# Approximate values from a learned model for possibly hypothetical materials

Calculations on CaBi(PO4)Cl2 [P21] with ML-r²SCAN+rVV10 yield a gap to the next-higher conduction band of 0.08 eV.

Calculations on Mn3MgO7 [R-3, no. 148] with ML-r²SCAN yield a gap to the next-higher conduction band of 0.12 eV.

With ML-r²SCAN, we obtain for Ti2HfCa3O9 [P-3m1, no. 164] a gap to the next-higher conduction band of 0.00 eV.

With ML-r²SCAN, we obtain for U6Rb4Cs2Te3S6O48 [P-4, no. 81] a gap to the next-higher conduction band of 0.02 eV.

Calculations on Ca3OTe2 [Pnma, no. 62] with ML-r²SCAN+rVV10 yield a gap to the next-higher conduction band of 0.05 eV.

Calculations on N14H22 [P21/c, no. 14] with ML-r²SCAN+rVV10 yield a gap to the next-higher conduction band of 0.16 eV.

With ML-r²SCAN+rVV10, we obtain for In4SnS4 [Cc] a gap to the next-higher conduction band of 0.21 eV.

Calculations on C6H8Cl2O4Ge2 [P21/c, no. 14] with ML-r²SCAN+rVV10 yield a gap to the next-higher conduction band of 0.01 eV.